Estimates, from a fitted model

# ML-estimated electron effective mass [m₀]
GaZn₃AlO₆ [R3̄m]: 0.306
SnBeP₂: 0.372
DyCs₂F₅: 0.53
antimony monoiodide (SbI): 0.221
CrSb₀.₇Bi₀.₃Se₃: 1.01
phosphorus mononitride (PN): 0.59
RbPrTe2: 0.494